Estimates, from a fitted model

# ML-estimated bulk modulus B [GPa]; ML-estimated total thermal conductivity [W/(m K)]; ML-estimated formation enthalpy per atom [eV atom⁻¹]
zirconium tin oxide (ZrSnO4): 199 11.7 -2.9
lithium silver phosphide (Li2AgP): 53 3.42 -0.55
Er0.05Sc0.95: 56 13.3 -0.14
aluminum chromium oxide (Al4Cr2O9): 224 9.6 -3.1
CeNi2Sn5: 86 21.0 -0.46
holmium titanium manganese oxide (Ho2Ti1.9Mn0.1O7): 207 2.04 -3.6
YNiPt intermetallic: 144 13.9 -0.78
C0.15Si0.85: 117 33.9 0.03